Calculated results with some random noise added

approximate HSE06 run on cubic Y2O3 (Ia-3), 1NN complex of the V_O defect with one Ca atom in place of a host Y atom (remark: at or just beyond a band edge in HSE06) finished: -1/-2 charge-state transition energy above the VBM = 5.85 eV
approximate HSE06 run on wurtzite GaN, first-neighbour pair formed by a single N vacancy and Be occupying one Ga site finished: binding energy (positive if they attract) (Be_Ga(-1) + v_N(+3) → Be_Ga–v_N(+2)) = 2.61 eV
approximate HSE06 run on HfZrO4 (Pc), nearest-neighbor pair of Y at a Hf site and W in place of one Hf atom, an ordered alloy (remark: some electrons of W_Hf–Y_Hf(-4) may be the host's own; some electrons of W_Hf(-3) may be the host's own) finished: binding energy (attraction positive) for W_Hf(-3) + Y_Hf(-1) → W_Hf–Y_Hf(-4) = 0.01 eV
approximate HSE06 run on Si-I, nearest-neighbor pair of a N interstitial and C on the Si site finished: binding energy (positive if they attract) (C_Si(0) + N_i(+1) → C_Si–N_i(+1)) = 0.4 eV